Surrogate-model predictions

With surrogate r2SCAN+rVV10, we obtain for a polar orthorhombic ZrO₂(100)/CdAs₂O₆(101̄0) stack a W_sep of 2.6 J/m2. With surrogate r2SCAN+rVV10, we obtain for a Mg₂Si(111)/SrZnO₂(100) stack a W_sep of 1.3 J/m2.